| Formula | Functional | Remark | Electron barrier [eV] |
|---|---|---|---|
| Ge (111) contacted by VPd3 | ML-r2SCAN with HSE06 band edges | this method failed a lab check | 0.67 |